Estimated by a model fitted to DFT

With ML-estimated r2SCAN+rVV10, we obtain for C2/m NbAs2(001) on C2/c BiVO4(11-1) (remark: this method failed a lab check: work of separation) a work of separation of 1.93 J/m².
Calculations on Hf<sub>2</sub>Ge(112) on top of AlN(0001)B with ML-estimated r2SCAN+rVV10 (remark: this method failed a lab check: work of separation) yield a work of separation of 2.76 J/m².
Calculations on NbGe<sub>2</sub>(10-10) on top of YOF(0001) with ML-estimated r2SCAN+rVV10 (remark: this method failed a lab check: work of separation) yield a work of separation of 0.76 J/m².
Calculations on LiZn(100) on top of Ba<sub>2</sub>BiSbO<sub>6</sub>(01-12) with ML-estimated r2SCAN+rVV10 (remark: this method failed a lab check: work of separation) yield a work of separation of 0.82 J/m².
Calculations on ZrPtGe(101) on top of MoSe<sub>2</sub>(0001) with ML-estimated r2SCAN+rVV10 (remark: this method failed a lab check: work of separation) yield a work of separation of 0.67 J/m².
Calculations on CaF<sub>2</sub>(110) (fluorite type) covered by Pt<sub>3</sub>Sn(111) with ML-estimated r2SCAN+rVV10 (remark: this method failed a lab check: a work of adhesion's change between two substrates) yield a work of separation of 0.57 J/m².
Calculations on Cmm2 V2MoO8(010) on Fm-3m AgBr(110) with ML-estimated r2SCAN+rVV10 yield a work of separation of 0.87 J/m².
With ML-estimated r2SCAN+rVV10, we obtain for B-terminated ScB<sub>2</sub>(0001) (aluminium diboride type) covered by Ba(110) (remark: this method has passed no lab check, and failed one on pairs that react) a work of separation of 3.11 J/m².
With ML-estimated r2SCAN+rVV10, we obtain for Rb<sub>2</sub>Se(110) on top of TiNiSn(110) a work of separation of 1.06 J/m².
Calculations on CoPt(001) on top of K(110) with ML-estimated r2SCAN+rVV10 yield a work of separation of 1.55 J/m².
Calculations on Pbcn Mo2C(010) on P4/mmm MnIr(112) with ML-estimated r2SCAN+rVV10 yield a work of separation of 4.26 J/m².
Calculations on P63/mmc RhTe(10-10) on Cmcm Fe3Al2Si4(010) with ML-estimated r2SCAN+rVV10 yield a work of separation of 2.51 J/m².